Estimates, from a fitted model

For each compound: ML-estimated rigidity [GPa]; ML-estimated Debye temperature [K]; ML-estimated atomic volume [Å³]; ML-estimated heat conductivity [W/(m K)]; ML-estimated Young's modulus [GPa]
intermetallic Fe0.76Rh0.24 64, 372, 12.9, 40, 171
CrCd16Nb3S8 (chromium cadmium niobium sulfide) 25.8, 201, 21, 1.0, 68
Na0.92K0.08Cl 13.9, 304, 23, 3.9, 33.9
In2Ti3Si3O12 48.2, 458, 12.8, 2.5, 126
NaEuPO4 37.9, 397, 13.0, 2.7, 95
Ti3Si0.66Ge0.34C2 136, 748, 12.1, 33, 323
AgH (silver hydride) 19.0, 233, 11.3, 3.5, 52
Sr(HO)2 19.6, 337, 12.0, 8, 48.4